Estimates for ideal, clean interfaces

[ML-predicted r²SCAN+rVV10] BeTe(111)B grown on MgBr2(0001): ideal work of separation = 0.21 J/m^2
[ML-predicted r²SCAN+rVV10] Zr3Al3C5(0001) grown on Pt2Si(101): ideal work of separation = 3.09 J/m^2
[ML-predicted r²SCAN+rVV10] PtS(110) grown on KMnF3(111): ideal work of separation = 0.9 J/m^2
[ML-predicted r²SCAN+rVV10] Cmcm TaB(010) on R-3m Ge4As2Te7(0001) (remark: this method failed a lab check: work of separation): ideal work of separation = 2.65 J/m^2
[ML-predicted r²SCAN+rVV10] Pd20Te7(11-20) grown on monoclinic Al2O3(100) (remark: this method failed a lab check: work of separation): ideal work of separation = 0.56 J/m^2
[ML-predicted r²SCAN+rVV10] Hf5Ge3(10-10) grown on Zr5Te4(100): ideal work of separation = 1.73 J/m^2
[ML-predicted r²SCAN+rVV10] P4/nmm LaSF(101) on P3121 Te(10-10): ideal work of separation = 0.32 J/m^2
[ML-predicted r²SCAN+rVV10] Zr(10-10) grown on Cu2ZnGeS4(103) (remark: this method failed a lab check: work of separation): ideal work of separation = 3.36 J/m^2
[ML-predicted r²SCAN+rVV10] P63/mmc VP(10-10) on C2/m TaSb2(001): ideal work of separation = 2.41 J/m^2
[ML-predicted r²SCAN+rVV10] Pm-3m LaMg(110) on P2/c ZnWO4(110) (remark: this method failed a lab check: work of separation): ideal work of separation = 2.74 J/m^2
[ML-predicted r²SCAN+rVV10] P-6m2 ZrTe(11-20) on I-42m Ag2BaGeS4(100) (remark: this method failed a lab check: work of separation): ideal work of separation = 0.91 J/m^2
[ML-predicted r²SCAN+rVV10] Ta2C(01-11) grown on Zr(10-11): ideal work of separation = 4.48 J/m^2
[ML-predicted r²SCAN+rVV10] film of Li(110) on ZnWO4(010) (remark: this method failed a lab check: a work of adhesion's change between two substrates): ideal work of separation = 1.81 J/m^2
[ML-predicted r²SCAN+rVV10] V(110) grown on VTc(110): ideal work of separation = 6.49 J/m^2
[ML-predicted r²SCAN+rVV10] LaRu2(110) grown on rhombohedral LaAlO3(01-12) (remark: this method failed a lab check: work of separation): ideal work of separation = 2.01 J/m^2
[ML-predicted r²SCAN+rVV10] Ta(110) grown on MgPdF6(11-20) (remark: this method failed a lab check: work of separation): ideal work of separation = 5.48 J/m^2
[ML-predicted r²SCAN+rVV10] GdAlO3(100) grown on InTaO4(110): ideal work of separation = 2.06 J/m^2
[ML-predicted r²SCAN+rVV10] Cu3Al(001) grown on BaAg5(0001): ideal work of separation = 2.21 J/m^2
[ML-predicted r²SCAN+rVV10] Immm Nb3B4(001) on Pna21 MgGeN2(100) (remark: this method failed a lab check: work of separation): ideal work of separation = 2.93 J/m^2
[ML-predicted r²SCAN+rVV10] BaCl2(001) grown on TlErS2(0001): ideal work of separation = 0.21 J/m^2
[ML-predicted r²SCAN+rVV10] Ba2HfS4(110) grown on Sr4P2O(110): ideal work of separation = 0.9 J/m^2
[ML-predicted r²SCAN+rVV10] Ta2N(10-10) grown on InGaN2(010) [wurtzite (10-10)] (remark: this method failed a lab check: work of separation): ideal work of separation = 3.14 J/m^2
[ML-predicted r²SCAN+rVV10] LaSn3(100) grown on AlF3(01-12) (remark: this method failed a lab check: work of separation): ideal work of separation = 0.84 J/m^2
[ML-predicted r²SCAN+rVV10] Ru(0001) grown on SrMg2Sb2(0001) (remark: this method failed a lab check: work of separation): ideal work of separation = 2.15 J/m^2
[ML-predicted r²SCAN+rVV10] RbSmSe2(10-14) grown on CuInTe2(110): ideal work of separation = 0.43 J/m^2
[ML-predicted r²SCAN+rVV10] Cmcm Hf3AlN(001) on P63/mmc Co(0001): ideal work of separation = 3.91 J/m^2
[ML-predicted r²SCAN+rVV10] P42/n Nb3Si(110) on Fd-3m Fe3O4(111): ideal work of separation = 3.32 J/m^2
[ML-predicted r²SCAN+rVV10] Mo(110) grown on HoMg(100): ideal work of separation = 3.06 J/m^2
[ML-predicted r²SCAN+rVV10] Na3Sb(0001) grown on Mg4Nb2O9(0001): ideal work of separation = 1.47 J/m^2
[ML-predicted r²SCAN+rVV10] ErMg(100) grown on Dy(10-10): ideal work of separation = 2.17 J/m^2
[ML-predicted r²SCAN+rVV10] Ba(110) on RhSi(001) (FeSi structure) (remark: this method has passed no lab check, and failed one on pairs that react): ideal work of separation = 2.18 J/m^2
[ML-predicted r²SCAN+rVV10] LaMg2(110) grown on cubic HfO2(111) (remark: this method failed a lab check: work of separation): ideal work of separation = 1.34 J/m^2